Machine-learning estimates, not calculations

polar orthorhombic HfO$_2$ in #29, F–P defect pair (FO–PHf) by ML-predicted HSE06 -> E$_b$ ((F$_{O}$-P$_{Hf}$)$^{-4}$ formed from F$_{O}^{-1}$ + P$_{Hf}^{-3}$, isolated defects minus complex) 1.44 eV
quartz (SiO$_2$) in #154, Ca–Hf defect pair (CaSi–HfSi) by ML-HSE06 -> E$_b$ (Fermi energy at mid-gap, isolated defects minus complex) 0 eV
wurtzite GaN in #186, O–Se defect pair (ON–SeN) by ML-HSE06 -> E$_b$ ((O$_{N}$-Se$_{N}$)$^{+2}$ formed from O$_{N}^{+1}$ + Se$_{N}^{+1}$, isolated defects minus complex) -0.39 eV
zinc-blende InP, Na–Sc defect pair (NaIn–ScIn) by surrogate HSE06 -> E$_b$ ((Na$_{In}$-Sc$_{In}$)$^{0}$ formed from Na$_{In}^{0}$ + Sc$_{In}^{0}$, isolated defects minus complex) 0.11 eV
4H-SiC in P63mc, Be on Si's site next to Bi on Si's site by ML-HSE06 -> E$_b$ (neutral defects, isolated defects minus complex) 3.05 eV
beta-Ga$_2$O$_3$ in #12, F–O defect pair (FO–OGa) by ML-predicted HSE06 -> E$_b$ (Fermi energy at the conduction band edge, isolated defects minus complex) 2.23 eV
Cu$_2$O in #224, vacancy–Be defect pair (V$_{O}$–Be$_{i}$) by estimated HSE06 -> E$_b$ (neutral defects, isolated defects minus complex) 0.48 eV
theta-Al$_2$O$_3$, Ta–vacancy defect pair (TaAl–VAl) by estimated HSE06 -> E$_b$ ((Ta$_{Al}$-V$_{Al}$)$^{+1}$ formed from Ta$_{Al}^{+2}$ + V$_{Al}^{-1}$, isolated defects minus complex) 1.37 eV
diamond (C), Ba–Cl defect pair (BaC–ClC) by estimated HSE06 -> E$_b$ (Fermi energy at the valence band edge, isolated defects minus complex) 1.56 eV
Si$_2$N$_2$O in #36, C–La defect pair (CN–LaSi) by estimated HSE06 -> E$_b$ ((C$_{N}$-La$_{Si}$)$^{0}$ formed from C$_{N}^{0}$ + La$_{Si}^{0}$, isolated defects minus complex) 0.69 eV
zinc-blende AlAs, Te–Cu defect pair (Te$_{As}$–Cu$_{i}$) by ML-predicted HSE06 -> E$_b$ ((Te$_{As}$-Cu$_{i}$)$^{+2}$ formed from Te$_{As}^{+1}$ + Cu$_{i}^{+1}$, isolated defects minus complex) -0.32 eV
bixbyite In$_2$O$_3$ in #206, B–Ti defect pair (BIn–TiIn) by ML-estimated HSE06 -> E$_b$ ((B$_{In}$-Ti$_{In}$)$^{+2}$ formed from B$_{In}^{+1}$ + Ti$_{In}^{+1}$, isolated defects minus complex) 0 eV
InGaZnO$_4$ in #10, La–vacancy defect pair (LaIn–VO), long-range-ordered alloy by estimated HSE06 -> E$_b$ (neutral defects, isolated defects minus complex) -0.08 eV
rutile SnO2 in P42/mnm, vacancy of Sn next to interstitial Li by estimated HSE06 -> E$_b$ ((V$_{Sn}$-Li$_{i}$)$^{+1}$ formed from V$_{Sn}^{0}$ + Li$_{i}^{+1}$, isolated defects minus complex) 1.28 eV
zinc-blende GaP, Mg–Li defect pair (Mg$_{Ga}$–Li$_{i}$) by estimated HSE06 -> E$_b$ (neutral defects, isolated defects minus complex) 2.71 eV
tetragonal SrTiO$_3$ in #140, Cl–Sc defect pair (ClO–ScSr) by ML-estimated HSE06 -> E$_b$ (Fermi energy at mid-gap, isolated defects minus complex) 0.1 eV
CaF$_2$ in #225, S–Li defect pair (S$_{F}$–Li$_{i}$) by ML-predicted HSE06 -> E$_b$ ((S$_{F}$-Li$_{i}$)$^{+1}$ formed from S$_{F}^{0}$ + Li$_{i}^{+1}$, isolated defects minus complex) 0.37 eV
2H-WSe$_2$, Be–F defect pair (BeW–FSe) by ML-estimated HSE06 -> E$_b$ ((Be$_{W}$-F$_{Se}$)$^{0}$ formed from Be$_{W}^{-1}$ + F$_{Se}^{+1}$, isolated defects minus complex) 1.49 eV
CuAu-I ordered In$_{0.5}$Ga$_{0.5}$As in #115, B–Zr defect pair (BIn–ZrIn), long-range-ordered alloy by ML-predicted HSE06 -> E$_b$ (Fermi energy at the valence band edge, isolated defects minus complex) -0.04 eV
cubic BAs in #216, La–Mg defect pair (LaB–MgB) by surrogate HSE06 -> E$_b$ (Fermi energy at the conduction band edge, isolated defects minus complex) 0.07 eV
ordered Hf$_{0.5}$Zr$_{0.5}$O$_2$ in #7, Ge–F defect pair (Ge$_{Hf}$–F$_{i}$), long-range-ordered alloy by ML-HSE06 -> E$_b$ ((Ge$_{Hf}$-F$_{i}$)$^{0}$ formed from Ge$_{Hf}^{0}$ + F$_{i}^{0}$, isolated defects minus complex) 0.44 eV
B4 ZnO, Al–Si defect pair (AlZn–SiO) by ML-estimated HSE06 -> E$_b$ ((Al$_{Zn}$-Si$_{O}$)$^{+3}$ formed from Al$_{Zn}^{+1}$ + Si$_{O}^{+2}$, isolated defects minus complex) -1.04 eV
diamond cubic Si in Fd-3m, Zn on Si's site next to interstitial N by ML-estimated HSE06 -> E$_b$ ((Zn$_{Si}$-N$_{i}$)$^{+1}$ formed from Zn$_{Si}^{0}$ + N$_{i}^{+1}$, isolated defects minus complex) 1.51 eV
β-Si$_3$N$_4$ in #176, Be–Re defect pair (BeSi–ReSi) by ML-HSE06 -> E$_b$ ((Be$_{Si}$-Re$_{Si}$)$^{-3}$ formed from Be$_{Si}^{-2}$ + Re$_{Si}^{-1}$, isolated defects minus complex) -0.79 eV
alpha-quartz GeO$_2$, Fe–K defect pair (Fe$_{i}$–K$_{i}$) by surrogate HSE06 -> E$_b$ ((Fe$_{i}$-K$_{i}$)$^{+2}$ formed from Fe$_{i}^{+1}$ + K$_{i}^{+1}$, isolated defects minus complex) -0.52 eV
diamond-cubic Ge in Fd-3m, Sn on Ge's site next to Zn on Ge's site by ML-HSE06 -> E$_b$ (neutral defects, isolated defects minus complex) 0.1 eV
zinc-blende CdTe in F-43m, Li on Cd's site next to interstitial N by ML-estimated HSE06 -> E$_b$ (Fermi energy at the valence band edge, isolated defects minus complex) 1.03 eV
HfSiO4 in I41/amd, Ge on Hf's site next to W on Si's site by ML-HSE06 -> E$_b$ (neutral defects, isolated defects minus complex) 0.65 eV
2H-MoS$_2$, Ta–Cr defect pair (Ta$_{Mo}$–Cr$_{i}$) by surrogate HSE06 -> E$_b$ (Fermi energy at mid-gap, isolated defects minus complex) 1.01 eV
monoclinic ZrO$_2$ in #14, La–O defect pair (La$_{Zr}$–O$_{i}$) by estimated HSE06 -> E$_b$ ((La$_{Zr}$-O$_{i}$)$^{-1}$ formed from La$_{Zr}^{-1}$ + O$_{i}^{0}$, isolated defects minus complex) 0.49 eV
h-BN in #194, Sr–H defect pair (Sr$_{B}$–H$_{i}$) by ML-predicted HSE06 -> E$_b$ ((Sr$_{B}$-H$_{i}$)$^{+2}$ formed from Sr$_{B}^{+1}$ + H$_{i}^{+1}$, isolated defects minus complex) 1.23 eV
2H-WS2 in P63/mmc, N on S's site next to Se on S's site by surrogate HSE06 -> E$_b$ ((N$_{S}$-Se$_{S}$)$^{-1}$ formed from N$_{S}^{-1}$ + Se$_{S}^{0}$, isolated defects minus complex) 0.04 eV